Within ML-r2SCAN with HSE06 band edges, the nitrogen vacancy in Bi$_{2}$LaN$_{3}$ (space group P2$_{1}$/m, no. 11) (in the growth regime where the defect forms most readily) (remark: further charges may be stable) is found to have a formation energy (charge 0, Fermi level at VBM) of 0.93 eV.